# Approximate values from a learned model for possibly hypothetical materials (not calculations)

| Crystal | Symmetry | Case | Theory | Remark | Result |
|---|---|---|---|---|---|
| Tl2SbCl5 | C2 | - | ML-r2SCAN+rVV10 | - | effective mass (holes) 1.00 m0 |
| Pr3Lu2Sn4P3Ru3 | I4/mmm | - | ML-r2SCAN+rVV10 | - | formation energy per atom -0.98 eV atom⁻¹ |
| BeRbAs | P-6m2 | - | ML-r2SCAN | - | effective mass (holes) 0.47 m0 |
| SrCu(SeO3)2 | C2/c | (112) surface, from the bulk band edges | ML-HSE06 | - | valence band maximum below the vacuum level 7.34 eV |
| bilayer CuC2N2H2Te2Se | - | - | ML-r2SCAN+rVV10 | this method failed a lab check | energy per unit area required to separate the layers 0.292 J m⁻² |
| In0.25Ga0.75As0.25Sb0.75/In0.375Ga0.625As0.5625Sb0.4375 on GaAs0.375Sb0.625(110) | - | - | ML-HSE06+SOC | this method failed a lab check | E_c(second layer) - E_c(first layer) -0.27 eV |
| hexagonal Pr(0001)/cubic TiRu(111) stack | - | - | ML-r2SCAN+rVV10 | this method failed a lab check | work per unit area to separate the interface into two free surfaces 3.62 J m⁻² |
| Sr3As2O6 | P-1 | - | ML-r2SCAN | - | elastic shear modulus 27.1 GPa |
| calcium indium oxide (CaIn2O4) | Fd-3m | copper at the indium position | ML-r2SCAN with HSE06 band edges | further charges may be stable | trap level E_t − E_v (0/-1) 2.50 eV |
| cubic K2O(111) covered by cubic LaCd(110) | - | - | ML-r2SCAN+rVV10 with HSE06 band edges | this method failed a lab check | barrier height Φ_Bn 1.37 eV |
| ZnSe | P63mc | (21-30) surface, from the bulk band edges | ML-HSE06 | - | valence band maximum below the vacuum level 6.31 eV |
| Pa2Ba4Sb3P3 | Fm-3 | - | ML-r2SCAN | - | average linear thermal expansion coefficient at 300 K 10.1 ppm/°C |